Learned estimates of DFT results for possibly hypothetical materials

Calculations on Y6MoS8O4 (R-3) with ML-r2SCAN yield a centroid of the phonon DOS of 240 cm^-1.
With ML-r2SCAN, we obtain for Cu2Ge2LiPuSe6 (Cc, no. 9) a centroid of the phonon DOS of 146 cm^-1.
Calculations on the barium yttrium silver sulfide BaYAgS3 (Cmcm, no. 63) with ML-r2SCAN yield a centroid of the phonon DOS of 159 cm^-1.
With ML-r2SCAN, we obtain for AsLi5O5 (C2/m, no. 12) a centroid of the phonon DOS of 430 cm^-1.
Calculations on MgZnW2O6F4 (P-1) with ML-r2SCAN yield a centroid of the phonon DOS of 364 cm^-1.
With ML-r2SCAN, we obtain for BaF8H4LiNZn (P-1, no. 2) a centroid of the phonon DOS of 636 cm^-1.
Calculations on BiCuOS (C2/m, no. 12) with ML-r2SCAN yield a centroid of the phonon DOS of 200 cm^-1.
Calculations on Au6Ru2Si4Ta (C2/m, no. 12) with ML-r2SCAN yield a centroid of the phonon DOS of 170 cm^-1.
Calculations on AsGePSn (P3m1, no. 156) with ML-r2SCAN+rVV10 yield a centroid of the phonon DOS of 186 cm^-1.
With ML-r2SCAN, we obtain for ZnScBiO4 (R3m) a centroid of the phonon DOS of 302 cm^-1.
With ML-r2SCAN, we obtain for the strontium calcium magnesium phosphide SrCaMgP2 (Cmc21, no. 36) a centroid of the phonon DOS of 199 cm^-1.
Calculations on La2SbH3 (P-3m1) with ML-r2SCAN yield a centroid of the phonon DOS of 485 cm^-1.
Calculations on Ba3ZnPa2O9 (P-3m1) with ML-r2SCAN yield a centroid of the phonon DOS of 247 cm^-1.
With ML-r2SCAN, we obtain for the calcium gold nickel oxide Ca2AuNi3O8 (I-4, no. 82) a centroid of the phonon DOS of 346 cm^-1.
With ML-r2SCAN, we obtain for LiBa2TcN4 (P21/m) a centroid of the phonon DOS of 340 cm^-1.
Calculations on the yttrium cobalt oxide YCoO3 (Pnma, no. 62) with ML-r2SCAN+U yield a centroid of the phonon DOS of 384 cm^-1.
Calculations on the strontium silver chloride Sr4Ag3Cl12 (Im-3, no. 204) with ML-r2SCAN yield a centroid of the phonon DOS of 124 cm^-1.
With ML-r2SCAN, we obtain for O8SiZr3 (P21212, no. 18) a centroid of the phonon DOS of 422 cm^-1.
With ML-r2SCAN+rVV10, we obtain for the barium tin sulfide Ba2Sn3S8 (C2/m, no. 12) a centroid of the phonon DOS of 182 cm^-1.
Calculations on TcCo2B (Pnma) with ML-r2SCAN yield a centroid of the phonon DOS of 281 cm^-1.
Calculations on LiOSeY (R3m, no. 160) with ML-r2SCAN yield a centroid of the phonon DOS of 236 cm^-1.
With ML-r2SCAN, we obtain for the zinc silver hydride Zn2AgH6 (P1, no. 1) a centroid of the phonon DOS of 758 cm^-1.
With ML-r2SCAN+U, we obtain for CaMnO24Sn7Ti7 (R3m, no. 160) a centroid of the phonon DOS of 330 cm^-1.
With ML-r2SCAN+rVV10, we obtain for Ba3Hg4Sb8Se3 (C2/m, no. 12) a centroid of the phonon DOS of 92 cm^-1.